# Machine-learning estimates for possibly hypothetical materials (not first-principles results)

When the (001) surface plane of Ni2W (P2/m, no. 10) is calculated with an ML model of the study of adsorption in HSE06 (starting from r2SCAN+rVV10's structures), the E_ad of S using HSE06 is -2.37 eV.